Machine-learning estimates, not calculations

compound  method  remark  W_sep [J/m²]
cubic ScB12 (110)/cubic Sc4C3 (110)  ML-r2SCAN+rVV10  this method failed a lab check: work of separation  3.9
tetragonal MoSi2 (110)/orthorhombic MgB4 (001)  ML-r2SCAN+rVV10  this method failed a lab check: work of separation  2.9
Fm-3m HgF2(111) on Fm-3m ThO2(111)  ML-r2SCAN+rVV10  -  1.9
cubic TiRu (110)/rhombohedral LaCuO3 (01-12)  ML-r2SCAN+rVV10  -  6.6
tetragonal Na4OI2 (001)/cubic Mg2Si (110)  ML-r2SCAN+rVV10  -  0.2
tetragonal Pt2Si (101)/cubic Au (111)  ML-r2SCAN+rVV10  -  2.3
W (111) [Pm-3n]/cubic YbPd (110)  ML-r2SCAN+rVV10  -  3.2
cubic VN (100)/cubic AgBr (100)  ML-r2SCAN+rVV10  this method failed a lab check: work of separation  0.8
hexagonal Pt2Ge (10-10)/cubic Mo3Si (100)  ML-r2SCAN+rVV10  -  4.9
cubic LaMg3 (111)/cubic Yb (110)  ML-r2SCAN+rVV10  -  1.5
tetragonal IrO2 (100)/orthorhombic NiSb2 (010)  ML-r2SCAN+rVV10  -  1.7
orthorhombic Bi2GeO5 (110)/monoclinic Al2O3 (100)  ML-r2SCAN+rVV10  -  1.1
CoAl (110)/GaN (11−20)  ML-r2SCAN+rVV10  this method failed its lab check  2.1
Re (0001)/Li2O (111)  ML-r2SCAN+rVV10  this method failed a lab check: a work of adhesion's change between two substrates  0.7
hexagonal Pt2Ge (11-21)/tetragonal NbGa3 (101)  ML-r2SCAN+rVV10  -  3.1
orthorhombic Ag3PS4 (010)/rhombohedral Bi2Te2Se (0001)  ML-r2SCAN+rVV10  -  0.3
trigonal Ag2F (10-10)/cubic SrF2 (111)  ML-r2SCAN+rVV10  this method failed a lab check: work of separation  0.5
hexagonal Ti2AlC (0001)/cubic Na2Te (111)  ML-r2SCAN+rVV10  this method failed a lab check: work of separation  1.1
cubic KMgF3 (110)/rhombohedral TlBiS2 (0001)  ML-r2SCAN+rVV10  -  0.2
hexagonal NbSe2 (0001)/trigonal SrMg2Sb2 (10-11)  ML-r2SCAN+rVV10  this method failed a lab check: work of separation  0.6
cubic NbC (100)/tetragonal CuAlTe2 (001)  ML-r2SCAN+rVV10  this method failed a lab check: work of separation  0.6
cubic VIr3 (110)/orthorhombic SrBi2Ta2O9 (100)  ML-r2SCAN+rVV10  this method failed a lab check: work of separation  2.7
cubic NbN (100)/trigonal Hf2N2S (0001)  ML-r2SCAN+rVV10  this method failed a lab check: work of separation  2.1
cubic CsF (100)/tetragonal Cu2ZnSnSe4 (100)  ML-r2SCAN+rVV10  -  0.2
cubic InP (111)B/tetragonal BaSe3 (100)  ML-r2SCAN+rVV10  -  1.3
Fm-3m LiCl(100) on I-42d AgInTe2(110)  ML-r2SCAN+rVV10  -  0.2
tetragonal Hf2Si (101)/rhombohedral GeTe (11-20)  ML-r2SCAN+rVV10  this method failed a lab check: work of separation  2
cubic YRh2 (100)/hexagonal MoC (10-11)  ML-r2SCAN+rVV10  -  3.6
cubic SrPd2 (111)/monoclinic Nb2O5 (100)  ML-r2SCAN+rVV10  this method failed a lab check: work of separation  1.5
cubic Fe (110)/orthorhombic ZnCl2 (100)  ML-r2SCAN+rVV10  this method failed a lab check: work of separation  1.1
cubic Au (111)/orthorhombic Pd3Te2 (110)  ML-r2SCAN+rVV10  -  1.8
cubic NbIr3 (100)/hexagonal MoS2 (0001)  ML-r2SCAN+rVV10  this method failed a lab check: work of separation  1.9